Estimated by a model fitted to DFT

α-Ti3AlC2 (0001) on a 1T-PdTe2 (0001) substrate; surrogate r2SCAN+rVV10; ideal work of separation 3.07 J/m2
Pnma Pt2Ge3(100) on F-43m InSb(110); surrogate r2SCAN+rVV10 (remark: this method failed a lab check: work of separation); ideal work of separation 1.34 J/m2
orthorhombic Ag5SbS4 (010) on a rhombohedral RbTmS2 (10-14) substrate; surrogate r2SCAN+rVV10; ideal work of separation 0.58 J/m2
hexagonal TaSi2 (10-11) on a cubic ScS (100) substrate; surrogate r2SCAN+rVV10; ideal work of separation 1.48 J/m2
Fd-3m LaRh2(110) on P42/mnm MgF2(100); surrogate r2SCAN+rVV10 (remark: this method failed a lab check: work of separation); ideal work of separation 0.88 J/m2
R-3m HgIn(10-14) on R-3m RbSmO2(10-14); surrogate r2SCAN+rVV10 (remark: this method failed a lab check: work of separation); ideal work of separation 0.68 J/m2
cubic TbHg (110) on a hexagonal WC (10-11) substrate; surrogate r2SCAN+rVV10; ideal work of separation 3.22 J/m2
tetragonal SrWO4 (101) on a zircon-type NbBO4 (100) substrate; surrogate r2SCAN+rVV10; ideal work of separation 0.72 J/m2
trigonal TiSe2 (0001) on a tetragonal Nb5Te4 (110) substrate; surrogate r2SCAN+rVV10; ideal work of separation 0.46 J/m2
body-centered tetragonal In (101) on a monoclinic MoO2 (100) substrate; surrogate r2SCAN+rVV10; ideal work of separation 0.79 J/m2
Pnma Ni3B(010) on P6/mmm HfB2(10-11); surrogate r2SCAN+rVV10; ideal work of separation 5.08 J/m2
Fd-3m ZnAl2O4(110) on Fm-3m KBr(110); surrogate r2SCAN+rVV10; ideal work of separation 0.58 J/m2
rhombohedral Bi2Te3 (0001) on an A-type Nd2O3 (0001) substrate; surrogate r2SCAN+rVV10; ideal work of separation 0.29 J/m2
Im-3m Fe(100) on Pm-3m SrTiO3(100); surrogate r2SCAN+rVV10 (remark: this method failed a lab check: work of separation); ideal work of separation 3.09 J/m2
cubic SrTl (110) on a cubic YB6 (111) substrate; surrogate r2SCAN+rVV10; ideal work of separation 1.16 J/m2
tetragonal Nb3Si2 (100) on a tetragonal Ti5Se4 (110) substrate; surrogate r2SCAN+rVV10; ideal work of separation 2.66 J/m2
marcasite-type CuSe2 (101) on a bcc W (100) substrate; surrogate r2SCAN+rVV10; ideal work of separation 4.64 J/m2
tetragonal ZrH2 (101) on a cubic LaPd3 (111) substrate; surrogate r2SCAN+rVV10; ideal work of separation 2.15 J/m2
β-NaN3 (01-12) on an orthorhombic Pb2OClF (010) substrate; surrogate r2SCAN+rVV10; ideal work of separation 0.27 J/m2
Pm-3n Nb3Ge(110) on I41/a SrWO4(112); surrogate r2SCAN+rVV10 (remark: this method failed a lab check: work of separation); ideal work of separation 1.59 J/m2
rock-salt NaH (100) on a hexagonal Mg3BN3 (10-10) substrate; surrogate r2SCAN+rVV10; ideal work of separation 0.87 J/m2
orthorhombic CrB (111) on a hexagonal SrP (10-10) substrate; surrogate r2SCAN+rVV10 (remark: this method failed a lab check: work of separation); ideal work of separation 2.17 J/m2
Fd-3m NdPt2(110) on P63/mmc Nb4AlC3(0001); surrogate r2SCAN+rVV10; ideal work of separation 3.98 J/m2
hexagonal NbN (10-10) on a cubic BaSnO3 (100) substrate; surrogate r2SCAN+rVV10 (remark: this method failed a lab check: work of separation); ideal work of separation 2.04 J/m2
Pt(001) on LiYF4(112) (scheelite structure); surrogate r2SCAN+rVV10 (remark: this method failed a lab check: a work of adhesion's change between two substrates); ideal work of separation 0.51 J/m2
hexagonal YB2 (10-11) on a β-W (100) substrate; surrogate r2SCAN+rVV10; ideal work of separation 4.8 J/m2
tetragonal GeO2 (100) on a cubic MnO (100) substrate; surrogate r2SCAN+rVV10; ideal work of separation 0.78 J/m2
Zr (0001)–Pd-terminated PdCoO2 (0001) interface; surrogate r2SCAN+rVV10 (remark: this method has passed no lab check, and failed one on pairs that react); ideal work of separation 5.9 J/m2
cubic TiIr3 (110) on a tetragonal VNi3 (112) substrate; surrogate r2SCAN+rVV10; ideal work of separation 5 J/m2
tetragonal TaO2 (110) on a tetragonal Sn (101) substrate; surrogate r2SCAN+rVV10; ideal work of separation 0.97 J/m2
tetragonal Pd4Se (110) on a trigonal Sb2Te (0001) substrate; surrogate r2SCAN+rVV10; ideal work of separation 2.13 J/m2
bcc K (111) on a rock-salt KF (100) substrate; surrogate r2SCAN+rVV10 (remark: this method failed a lab check: work of separation); ideal work of separation 0.16 J/m2